Surrogate-model predictions

TiSi2(001) (Fddd)/TiAlN2(001) [rock salt (100)] stack by estimated r²SCAN+rVV10 → work of separation 2.5 J/m²
Ir(111)/sinoite-structured Si2N2O(010) interface by estimated r²SCAN+rVV10 (remark: this method failed its lab check) → work of separation 2.3 J/m²
Pb(111) on W2C(111) (ζ-Fe2N structure) by estimated r²SCAN+rVV10 (remark: this method has passed no lab check, and failed one on pairs that react) → work of separation 2 J/m²
Rh(111)/Gd3GaO6(110) stack by estimated r²SCAN+rVV10 (remark: this method failed a lab check: work of separation) → work of separation 1.5 J/m²
Fm-3m Co(100) on Pna21 CdP2(100) by estimated r²SCAN+rVV10 (remark: this method failed a lab check: work of separation) → work of separation 2.6 J/m²
LaCd(100)/LaH2(110) stack by estimated r²SCAN+rVV10 → work of separation 1.4 J/m²
YB2(10-11)/Zr(10-11) stack by estimated r²SCAN+rVV10 → work of separation 3.2 J/m²
Pm-3m SrTl(111) on I4/mcm Ba3SiO5(110) by estimated r²SCAN+rVV10 (remark: this method failed a lab check: work of separation) → work of separation 1.2 J/m²